Machine-learning estimates, not calculations

Rh₂P(111) (Fm-3m) on C(111) (Fd-3m)
functional: estimated r2SCAN+rVV10
remark: this method failed a lab check: work of separation
separation work: 3.9 J/m^2

Pt(110) (Fm-3m) on TbHg(110) (Pm-3m)
functional: estimated r2SCAN+rVV10
separation work: 4.5 J/m^2

MnF₂(101) (P4₂/mnm) on CaSb₂O₆(11-20) (P-31m)
functional: estimated r2SCAN+rVV10
separation work: 1.6 J/m^2

Cmc21 Ag5SbS4(010) on R-3m RbDyS2(10-14)
functional: estimated r2SCAN+rVV10
separation work: 0.6 J/m^2

Nb₃Te(111) (Pm-3n) on Cu(110) (Fm-3m)
functional: estimated r2SCAN+rVV10
separation work: 3.9 J/m^2

Ir(100) (Fm-3m) on FePt(101) (P4/mmm)
functional: estimated r2SCAN+rVV10
separation work: 4.8 J/m^2

ThOTe(001) (P4/nmm) on LiF(100) (Fm-3m)
functional: estimated r2SCAN+rVV10
separation work: 0.2 J/m^2

P6/mmm MgB2(10-11) on I4/mmm WSi2(110)
functional: estimated r2SCAN+rVV10
separation work: 3 J/m^2

InGaSb₂(001) (P-4m2) [zincblende (100)] on InAs(100) (F-43m)
functional: estimated r2SCAN+rVV10
separation work: 1.9 J/m^2

Zr₂InN(0001) (P6₃/mmc) on Cu(111) (Fm-3m)
functional: estimated r2SCAN+rVV10
separation work: 4 J/m^2

YIr₂(110) (Fd-3m) on CrO₂(110) (P4₂/mnm)
functional: estimated r2SCAN+rVV10
separation work: 2.9 J/m^2

Ru(0001) (P6₃/mmc) on SnTe(111) (Fm-3m)
functional: estimated r2SCAN+rVV10
remark: this method failed a lab check: work of separation
separation work: 1.3 J/m^2

Ir₄Si₅(100) (P2₁/m) on CaCrO₄(100) (I4₁/amd)
functional: estimated r2SCAN+rVV10
remark: this method failed a lab check: work of separation
separation work: 1.4 J/m^2

FePt(101) (P4/mmm) on Nb₂AlC(0001) (P6₃/mmc)
functional: estimated r2SCAN+rVV10
separation work: 5 J/m^2

ZnS(0001)A (P6₃mc) on ZrMo₂O₈(20-1) (C2/c)
functional: estimated r2SCAN+rVV10
separation work: 1.3 J/m^2

Fm-3m Ir(100) on P6/mmm YCo5(10-10)
functional: estimated r2SCAN+rVV10
separation work: 5.2 J/m^2

MoP₂(111) (Cmc2₁) on CaAg(001) (Cmcm)
functional: estimated r2SCAN+rVV10
separation work: 2.1 J/m^2

ScAs(100) (Fm-3m) on Tc(0001) (P6₃/mmc)
functional: estimated r2SCAN+rVV10
separation work: 2.7 J/m^2

Ga(001) (Cmce) on MoP(0001) (P-6m2)
functional: estimated r2SCAN+rVV10
separation work: 4 J/m^2

Pm-3m TiRe(110) on P63/mmc K3Sb(10-10)
functional: estimated r2SCAN+rVV10
remark: this method failed a lab check: work of separation
separation work: 1.1 J/m^2

ZrS₂(0001) (P-3m1) on MgTe(10-10) (P6₃mc)
functional: estimated r2SCAN+rVV10
separation work: 0.3 J/m^2

LaTe(100) (Fm-3m) on PrCd(110) (Pm-3m)
functional: estimated r2SCAN+rVV10
separation work: 1.1 J/m^2

Pm-3m SrMg(110) on Pm-3n W(110)
functional: estimated r2SCAN+rVV10
separation work: 2.5 J/m^2

Cu₆Sn₅(100) (C2/c) on LaPd₃(110) (Pm-3m)
functional: estimated r2SCAN+rVV10
separation work: 2.8 J/m^2

Fe₂B(001) (I4/mcm) on ZnAs(100) (Pbca)
functional: estimated r2SCAN+rVV10
remark: this method failed a lab check: work of separation
separation work: 2.6 J/m^2

MoN(10-10) (P6₃mc) on AgBr(100) (Fm-3m)
functional: estimated r2SCAN+rVV10
remark: this method failed a lab check: work of separation
separation work: 1.1 J/m^2

IrGe(011) (Pnma) on LaRh(001) (Cmcm)
functional: estimated r2SCAN+rVV10
separation work: 3.3 J/m^2

MgB₂(10-11) (P6/mmm) on Ti₃AlC(100) (Pm-3m)
functional: estimated r2SCAN+rVV10
separation work: 3.4 J/m^2

NbRu(101) (P4/mmm) on Ta₃B₂(110) (P4/mbm)
functional: estimated r2SCAN+rVV10
separation work: 6 J/m^2

K(110) coating on MoN(0001)
functional: estimated r2SCAN+rVV10
remark: this method has passed no lab check, and failed one on pairs that react
ideal work of separation (W_sep): 1.6 J/m^2

P42/mnm TaO2(100) on Pm-3m ThRh3(111)
functional: estimated r2SCAN+rVV10
separation work: 2.3 J/m^2

Rh(111) coating on CoSi₂(110)
functional: estimated r2SCAN+rVV10
remark: this method has passed no lab check, and failed one on pairs that react
ideal work of separation (W_sep): 4.6 J/m^2